Crystal & Symmetry & Method & E$_{form}$ [eV atom⁻¹] \\
\hline
Sn$_5$Hg$_5$Sb$_4$O$_{24}$ & Pmn2$_1$ & ML-r²SCAN & -1.39 \\